A machine-learned model estimated all of the following values to approximate the stated functional; they are not calculations or measurements. Some random noise has been added.

For the binding energy (positive if they attract) (between neutral defects) of the Hf–Co complex (Hf<sub>Mo</sub>–Co<sub>Mo</sub>) in 2H-MoS<sub>2</sub>, surrogate hybrid DFT (HSE06) yields 0.50 eV.
What does surrogate hybrid DFT (HSE06) give for the binding energy (positive if they attract) (between neutral defects) of W on Zn's site next to interstitial O in zinc-blende ZnSe (F-43m)? 4.21 eV.
In the surrogate hybrid DFT (HSE06) description of Fe on Sn's site next to interstitial Mn in rutile SnO2 (P42/mnm), the binding energy (positive if they attract) (between neutral defects) is 3.8 eV.
Based on surrogate hybrid DFT (HSE06), the binding energy (positive if they attract) (between neutral defects) for a sulfur–fluorine defect pair ($\mathrm{S_{P}}$–$\mathrm{F_{P}}$) in InP is estimated at 0.7 eV.
Next is a Ca–Sc defect pair (Ca_Al–Scᵢ) in wurtzite aluminum nitride (No. 186), where surrogate hybrid DFT (HSE06) puts the E_bind (neutral pair from neutral constituents, energy cost of separating the pair) at about 5.0 eV.
For the binding energy of the complex for neutral defects (positive means attraction) for Al on Mo's site next to Br on S's site in 2H-MoS2 (P63/mmc), the surrogate hybrid DFT (HSE06) value is 1.7 eV.
For the pair binding energy for neutral defects (positive = bound) for interstitial N paired with a Hf monovacancy (N_i–V_Hf) in ordered Hf0.5Zr0.5O2 (Pc, an ordered alloy), the surrogate hybrid DFT (HSE06) value is about 5.51 eV.
